Q: What does ML-HSE06+D3 give for AuInZrTe3 (P21/m) (remark: without LO-TO splitting)?
A: The ω_max(Γ) is 193 1/cm.

Q: What does ML-r2SCAN+U give for PbFe2ZnLa4O12 (R-3, No. 148) (remark: without LO-TO splitting)?
A: The ω_max(Γ) is 634 1/cm.

Q: What does ML-r2SCAN+rVV10 give for Cd7Sb2Cl20 (C2/m, No. 12) (remark: without LO-TO splitting)?
A: The ω_max(Γ) is 288 1/cm.

Task: estimate the ML-r2SCAN+rVV10 result for AlLiBr3 (P21/m, No. 11) (remark: without LO-TO splitting).
Answer: ω_max(Γ) 446 1/cm

Task: estimate the ML-DFT (r2SCAN) result for Ru2Tl4O9 (P21/c, No. 14) (remark: without LO-TO splitting).
Answer: ω_max(Γ) 673 1/cm

Task: estimate the ML-DFT (r2SCAN) result for ordered Mg1.8Zn1.2Co2O7 (P-1, No. 2) (remark: without LO-TO splitting).
Answer: ω_max(Γ) 713 1/cm

Q: What does ML-DFT (r2SCAN) give for PbNaF5 (C2/c, No. 15) (remark: without LO-TO splitting)?
A: The ω_max(Γ) is 549 1/cm.

Q: What does ML-DFT (r2SCAN) give for Ga2Ca6Na5F24 (Im-3, No. 204) (remark: without LO-TO splitting)?
A: The ω_max(Γ) is 497 1/cm.

Q: What does ML-r2SCAN+U give for PbNi4O8 (R-3m) (remark: without LO-TO splitting)?
A: The ω_max(Γ) is 624 1/cm.

Q: What does ML-DFT (r2SCAN) give for Ba2CoNbO6 (P21/c) (remark: without LO-TO splitting)?
A: The ω_max(Γ) is 789 1/cm.

Q: What does ML-DFT (r2SCAN) give for NiCdO2 (R-3m, No. 166) (remark: without LO-TO splitting)?
A: The ω_max(Γ) is 490 1/cm.

Task: estimate the ML-r2SCAN+rVV10 result for AcLa2Rb3Te6 (C2/m, No. 12) (remark: without LO-TO splitting).
Answer: ω_max(Γ) 139 1/cm

Q: What does ML-B3LYP give for CaZn3S4 (I-42m, No. 121) (remark: without LO-TO splitting)?
A: The ω_max(Γ) is 333 1/cm.

Q: What does ML-r2SCANh give for SrPbTi2O6 (R3m) (remark: without LO-TO splitting)?
A: The ω_max(Γ) is 808 1/cm.

Q: What does ML-r2SCAN+rVV10 give for Tl2LiBr3 (R-3) (remark: without LO-TO splitting)?
A: The ω_max(Γ) is 276 1/cm.

Q: What does ML-DFT (r2SCAN) give for Fr2NaIrF6 (Fm-3m) (remark: without LO-TO splitting)?
A: The ω_max(Γ) is 512 1/cm.

Q: What does ML-r2SCAN+rVV10 give for Sn2BeSr4BaS8 (Imma, No. 74) (remark: without LO-TO splitting)?
A: The ω_max(Γ) is 504 1/cm.

Task: estimate the ML-r2SCAN+rVV10 result for Zn3Ba2F10 (C2/m, No. 12) (remark: without LO-TO splitting).
Answer: ω_max(Γ) 502 1/cm

Q: What does ML-DFT (r2SCAN) give for MgB2O4 (P21/c, No. 14) (remark: without LO-TO splitting)?
A: The ω_max(Γ) is 1191 1/cm.

Q: What does ML-r2SCAN+U give for CsAlF4 (Cmcm) (remark: without LO-TO splitting)?
A: The ω_max(Γ) is 697 1/cm.

Task: estimate the ML-DFT (r2SCAN) result for W7Ni2MgGd7O31F7 (C2/m, No. 12) (remark: without LO-TO splitting).
Answer: ω_max(Γ) 949 1/cm

Task: estimate the ML-DFT (r2SCAN) result for BiMg2O4 (Fd-3m) (remark: without LO-TO splitting).
Answer: ω_max(Γ) 613 1/cm

Task: estimate the ML-DFT (r2SCAN) result for Ba2Mg2As2O (I4/mmm) (remark: without LO-TO splitting).
Answer: ω_max(Γ) 356 1/cm

Q: What does ML-DFT (r2SCAN) give for V2LaK2RbO8 (P-3m1, No. 164) (remark: without LO-TO splitting)?
A: The ω_max(Γ) is 950 1/cm.

Q: What does ML-r2SCAN+U give for ZnTeO3 (Pbca) (remark: without LO-TO splitting)?
A: The ω_max(Γ) is 802 1/cm.

Q: What does ML-r2SCAN+U give for MgCoAl4O8 (R3m) (remark: without LO-TO splitting)?
A: The ω_max(Γ) is 798 1/cm.

Q: What does ML-r2SCAN+rVV10 give for SnRbClF2 (Cm, No. 8) (remark: without LO-TO splitting)?
A: The ω_max(Γ) is 429 1/cm.

Task: estimate the ML-r2SCAN+rVV10 result for RbCaSe2 (Fddd) (remark: without LO-TO splitting).
Answer: ω_max(Γ) 239 1/cm

Task: estimate the ML-r2SCAN+U result for RbF·H2O (Pmma, No. 51) (remark: without LO-TO splitting).
Answer: ω_max(Γ) 3578 1/cm

Task: estimate the ML-DFT (r2SCAN) result for Ta9S5 (P4/nmm, No. 129) (remark: without LO-TO splitting).
Answer: ω_max(Γ) 337 1/cm

Task: estimate the ML-r2SCAN+rVV10 result for InBa2Te4 (P-1, No. 2) (remark: without LO-TO splitting).
Answer: ω_max(Γ) 184 1/cm

Q: What does ML-r2SCAN+U give for SrMn6O11 (Cmc21) (remark: without LO-TO splitting)?
A: The ω_max(Γ) is 696 1/cm.